Estimated by a model fitted to DFT

We ran ML-estimated r2SCAN+rVV10 on fluorite-type PtIn2(111) deposited on monoclinic dicopper tin trisulfide (010) (remark: this method failed a lab check: work of separation) and found that its separation work is 1.15 J m-2.
When chromium(110) on a tungsten dioxide (100) (tugarinovite structure) substrate is calculated with ML-estimated r2SCAN+rVV10 (remark: this method has passed no lab check, and failed one on pairs that react), the ideal work of separation (W_sep) is 2.91 J m-2.
When L12 NbIr3(110) deposited on trigonal praseodymium oxyselenide (0001) is calculated with ML-estimated r2SCAN+rVV10 (remark: this method failed a lab check: work of separation), the separation work is 1.99 J m-2.
When Fd-3m LaRu2(111) on C2/c Nb2O5(100) is calculated with ML-estimated r2SCAN+rVV10 (remark: this method failed a lab check: work of separation), the separation work is 2.16 J m-2.